These calculated values have been blurred a little, so none is exact.

Turning to zirconium hopping between interstitial positions in AlN (P6₃mc, No. 186, wurtzite, net charge +4) (remark: In r2SCAN a form with the displaced host atom further from the guest, or the host further rearranged, lies up to 0.6 eV below the lowest compact form), the approximate r²SCAN upper bound on the migration barrier (in all three dimensions) amounts to about 2.13 eV.
The short answer is that the approximate r²SCAN upper bound on the migration barrier (in all three dimensions) for aluminum hopping between interstitial positions in SnO₂ (P4₂/mnm, No. 136, rutile, triply positive) is about 2.87 eV.
For Ga migration by the vacancy mechanism in Ti (P63/mmc, hcp, on Ti's site, paired with a vacancy of Ti), approximate r²SCAN gives the upper bound on the migration barrier (in all three dimensions) as about 1.23 eV.
Next is zinc hopping between interstitial positions in C (Fd3̄m, No. 227, diamond-cubic, net charge 0) (remark: At the lowest form the closed shell isn't the lowest electronic state; In r2SCAN, at the lowest form, the triplet lies only -0.04 eV from the closed shell before it relaxes, and no path was calculated in it), where approximate r²SCAN puts the upper bound on the migration barrier (in all three dimensions) at 2.22 eV.
Note that the approximate r²SCAN upper bound on the migration barrier (in all three dimensions) for potassium hopping between interstitial positions in ZrO₂ (P2₁/c, No. 14, monoclinic, singly positive) is 2.7 eV.
With the approximate r²SCAN functional, the upper bound on the migration barrier (within the (0 1 0) plane) for Ge migration by the interstitial mechanism in HfZrO4 (Pc, ordered ferroelectric, charge +4) works out to 2.8 eV.
In the case of the yttrium–vacancy pair moving on the hafnium sublattice in HfO₂ (P2₁/c, No. 14, monoclinic, net charge -5) (remark: The guest and the vacancy have formal charges of one sign, so they may repel, and be kept together only by the definition), the upper bound on the migration barrier (in all three dimensions) from approximate r²SCAN is 3.47 eV.
The entry for Pt migration by the interstitial mechanism in SiC (P63mc, 4H, charge +2) records the approximate r²SCAN upper bound on the migration barrier (in all three dimensions) as 3.09 eV.
For reference, the approximate r²SCAN upper bound on the migration barrier (in all three dimensions) for platinum hopping between interstitial positions in SnO₂ (P4₂/mnm, No. 136, rutile, doubly positive) is 1.91 eV.
The approximate r²SCAN data give the upper bound on the migration barrier (in all three dimensions) for chlorine hopping between interstitial positions in ordered In₀.₅Ga₀.₅As (P4̄m2, No. 115, ordered zinc-blende, singly negative) (remark: The lowest form's or the saddle's largest moves, in the smaller cell and then in HSE06, add up to over 0.8 Å, so HSE06's value is less sure) as about 1.0 eV.
The approximate r²SCAN number for the upper bound on the migration barrier (within the (0 0 1) plane) of Ta migration by the interstitial mechanism in InGaZnO4 (P2/m, ordered crystalline, charge +5) (remark: The r2SCAN search in the smaller supercell gave a path whose top lies 0.4 eV above this path's highest saddle in that same cell; In r2SCAN a form with the displaced host atom further from the guest, or the host further rearranged, lies up to 1.2 eV below the lowest compact form) is about 2.66 eV.
For the niobium–vacancy pair moving on the zirconium sublattice in ZrO₂ (P2₁/c, No. 14, monoclinic, triply negative), we find the approximate r²SCAN upper bound on the migration barrier (in all three dimensions) to be 3.80 eV.
Entry for the zirconium–vacancy pair moving on the germanium sublattice in GeO₂ (P4₂/mnm, No. 136, rutile, net charge -4): approximate r²SCAN upper bound on the migration barrier (in all three dimensions) = 3.11 eV.
